## 1T-TaS2/1L GaSe
ML-r2SCAN+rVV10 results
unrelaxed W_sep: 0.27 J/m²

## Pt(110)/1L SnS2
ML-r2SCAN+rVV10 results
unrelaxed W_sep: 2.15 J/m²

## Ru(10-11)/1L HfSe2
ML-r2SCAN+rVV10 results
unrelaxed W_sep: 1.45 J/m²

## monolayer GaS on As(0001)
ML-r2SCAN+rVV10 results
unrelaxed W_sep: 0.22 J/m²

## monolayer phosphorene on Ir(111)
ML-r2SCAN+rVV10 results
unrelaxed W_sep: 3.42 J/m²

## Bi(01-12)/1L GaSe
ML-r2SCAN+rVV10 results
unrelaxed W_sep: 0.28 J/m²

## Ir(111)/1L α-In2Se3 (octahedral In down)
ML-r2SCAN+rVV10 results
unrelaxed W_sep: 1.65 J/m²

## monolayer GeS on Ni(111)
ML-r2SCAN+rVV10 results
unrelaxed W_sep: 2.14 J/m²

## ZrTe2/1L MoSe2
ML-r2SCAN+rVV10 results
unrelaxed W_sep: 0.27 J/m²

## PtTe/1L α-In2Se3 (tetrahedral In down)
ML-r2SCAN+rVV10 results
unrelaxed W_sep: 0.30 J/m²

## NbC(100)/1L Bi2Se3
ML-r2SCAN+rVV10 results
unrelaxed W_sep: 0.66 J/m²

## TiN(100)/1L ZrSe2
ML-r2SCAN+rVV10 results
unrelaxed W_sep: 1.00 J/m²

## monolayer PdS2 on Ni(100)
ML-r2SCAN+rVV10 results
unrelaxed W_sep: 2.70 J/m²

## TaC(100)/1L MoSi2N4
ML-r2SCAN+rVV10 results
unrelaxed W_sep: 0.48 J/m²

## ZrC(100)/1L GaS
ML-r2SCAN+rVV10 results
unrelaxed W_sep: 0.50 J/m²

## TiN(110)/1L SnS
ML-r2SCAN+rVV10 results
unrelaxed W_sep: 3.32 J/m²

## monolayer α-In2Se3 (tetrahedral In down) on HfSiS
ML-r2SCAN+rVV10 results
unrelaxed W_sep: 0.29 J/m²

## Zr(10-10)/1L GaS
ML-r2SCAN+rVV10 results
unrelaxed W_sep: 6.40 J/m²

## Pt(111)/1L InSe
ML-r2SCAN+rVV10 results
unrelaxed W_sep: 0.88 J/m²

## Ni(111)/1L BiOBr
ML-r2SCAN+rVV10 results
unrelaxed W_sep: 0.53 J/m²

## NbN(100)/1L MoTe2
ML-r2SCAN+rVV10 results
unrelaxed W_sep: 1.15 J/m²

## monolayer MoSi2N4 on Ir(111)
ML-r2SCAN+rVV10 results
unrelaxed W_sep: 0.50 J/m²

## WSi2(110)/1L PdS2
ML-r2SCAN+rVV10 results
unrelaxed W_sep: 1.85 J/m²